Machine-learning estimates, not calculations

formula & system & functional & remark & (2+/+) thermodynamic transition level below the conduction band edge [eV] \\
\hline
c-silicon & Cr-Si pair (Cr$_{\mathrm{i}}$–Si$_{\mathrm{i}}$) & ML-HSE06 & shallow levels aren't counted & 1.07 \\